A fitted model's guesses for known or invented materials.

When arsenic-site gold in monoclinic Y7As3Se6 (space group C2/m) (in the growth that favours it most) is calculated with ML-r2SCAN+rVV10 with HSE06 band edges (remark: further charges may be stable), the defect formation energy E^f for a mid-gap Fermi level is 1.2 eV.
We ran ML-r2SCAN+rVV10 with HSE06 band edges on Mo(110) in contact with BaO-ended BaZrO3(001) and found that its n-SBH is 1.0 eV.
When tetragonal Ca9Sc2Ge6O23F2 (space group I-4m2) is calculated with ML-DFT (r2SCAN), the heat of formation is -2.9 eV per atom.
When the LaTaO4(100) (P21/c)/CaTiO3(010) (Pnma) heterointerface is calculated with ML-r2SCAN+rVV10 with HSE06 band edges, the valence band offset (LaTaO4 relative to CaTiO3) is -0.2 eV.
We ran ML-DFT (r2SCAN) on a (001)-oriented surface of monoclinic Mn5Fe2S8 (space group P2) (from the bulk band edges) and found that its ionization potential (IP) is 6.0 eV.
When a (111)-oriented surface of monoclinic Lu2Ti4O11 (space group C2/c) is calculated with ML-DFT (r2SCAN), the ionization potential (IP) is 7.1 eV.
We ran ML-r2SCAN+rVV10 on tetragonal CsNaMg2Sb2 (space group P4mm) (remark: without LO-TO splitting) and found that its highest Γ-point phonon frequency is 256 cm⁻¹.
We ran ML-hybrid DFT (HSE06) on a (111)-oriented surface of monoclinic AcScGeO5 (space group C2/c) (from the bulk band edges) and found that its ionization potential (IP) is 6.9 eV.